# Neural-network predictions for materials that may not exist (not calculations)

Pd$_2$Si(10$\bar{1}$1) (Fe2P structure) with a Cu$_3$Au(111) overlayer; ML-r2SCAN+rVV10 (remark: this method failed a lab check); work of separation: 2.60 J/m²
YInO$_3$/Y$_{0.5}$Bi$_{0.5}$Ga$_{0.75}$Lu$_{0.25}$O$_3$ interface (substrate: Ba$_{0.5}$Sr$_{0.5}$TiO$_3$(001)); an ML model of a dielectric-dependent hybrid + spin-orbit coupling (remark: this method failed a lab check); hole barrier from the first layer into the second: -0.77 eV
Ba$_8$As$_5$I (I$\bar{4}$); ML-r2SCAN+rVV10; estimated band gap: 1.39 eV
Mn$_2$Cr$_3$O$_{10}$ (P4$_2$/mnm), oxygen–chromium anti-site defect pair, charge: 0; ML-r2SCAN+U; energy to exchange two nearby atoms: 7.08 eV
Mg$_2$RuSeO$_6$ (P1); ML-r2SCAN+rVV10; estimated band gap: 0.42 eV
1L BiOCl/Pd(110) interface; ML-r2SCAN+rVV10 with HSE06 band edges (remark: this method failed a lab check); electron barrier: 0.01 eV
Ag$_3$YMo$_2$O$_9$ (P$\bar{3}$m1); ML-r²SCAN; hole mass: 2.93 m_e
Y$_3$CuV$_2$In$_2$Sn (Amm2); ML-r²SCAN; estimated band gap: 0.00 eV
NaSbO$_3$/LaAlO$_3$ interface (substrate: BaTiO$_3$(001)); an ML model of a dielectric-dependent hybrid + spin-orbit coupling (remark: this method failed a lab check); electron barrier from the first layer into the second: 3.00 eV
amorphous As10Te40Se50; an ML model of a learned potential; density: 4.92 g/cm³
ZnGa$_2$O$_4$(111) (Fd$\bar{3}$m) with a BaNbO$_3$(100) (Pm$\bar{3}$m) overlayer; ML-r2SCAN+rVV10 (remark: this method failed a lab check); work of separation: 2.69 J/m²
As$_7$PO$_{20}$ (P1); ML-r2SCAN+U; hole mass: 8.0 m_e
SbO(PO$_4$) (P4/n); ML-r²SCAN; energy of formation: -1.89 eV/atom
Ca$_3$LaAl$_3$Te$_6$S$_7$ (112) surface (P$\bar{1}$); ML-r2SCAN+rVV10; surface energy: 0.39 J/m2
Sr$_6$LuAl$_3$O$_{20}$ (P2$_1$/c); ML-r²SCAN; electronic permittivity by r2SCAN: 3.01
V$_3$Rh (P$\bar{4}$2$_1$c); ML-r²SCAN; plasma frequency: 3.28 eV
CaCd2 (Imma); ML-r²SCAN (remark: without LO-TO splitting); top optical phonon: 166 cm-1
monolayer BiOBr on Al(111); ML-r2SCAN+rVV10; unrelaxed work of separation: 0.29 J/m²
K$_2$Mg$_3$Se$_4$ (Ibam); ML-HSE06; estimated band gap: 3.62 eV
Ge$_{10}$Sb$_{29}$Te$_{61}$ glass; ML-r2SCAN+rVV10 (remark: a learned potential made the glass); density: 5.76 g/cm³
HfZr$_6$Al (P4/mmm), zirconium vacancy (Vac$_{Zr}$) diffusion, path: the easiest; ML-r2SCAN on a learned potential's paths; migration barrier: 0.58 eV
1L h-BN/TiN(100) interface; ML-r2SCAN+rVV10 with HSE06 band edges (remark: this method failed a lab check); electron barrier: 1.30 eV
Ta$_7$B$_4$C$_4$ (Immm), carbon–boron anti-site defect pair, charge: 0; ML-r²SCAN; energy to exchange two nearby atoms: 0.42 eV
TiVSnC (P$\bar{3}$m1); ML-r2SCAN+D4; shear modulus: 97 GPa
Ra$_7$Mg$_{14}$Ir$_3$I$_{36}$ (P2$_1$); ML-r2SCAN+rVV10; bulk modulus: 21.8 GPa
Ti$_4$GaO$_2$ (130) surface (Cmcm); an ML model of the study of adsorption in HSE06+D4 (starting from r2SCAN's structures); adsorption energy of OH by HSE06+D4: -2.22 eV
crystalline NbTiC2 on amorphous HfO2 with 7 O/nm² between them; ML-r²SCAN (remark: a learned potential made the glass; this method failed a lab check); effective work function: 3.90 eV
Th$_4$Ta$_3$Se (Pmmm); ML-r2SCAN+rVV10; energy of formation: -0.23 eV/atom
ZnO(0001) contacted by YH$_2$; ML-r2SCAN with HSE06 band edges (remark: this method failed a lab check); electron barrier: -0.39 eV
Li2NiPd(PO4)2 (Pmc21); ML-r2SCAN+U; energy of formation: -2.11 eV/atom
Ta (Im$\bar{3}$m), La at infinite dilution; ML-r²SCAN; heat of solution from its element: 2.89 eV
Ru$_3$GaGe$_2$ (P$\bar{3}$m1); ML-r²SCAN; plasma frequency: 6.00 eV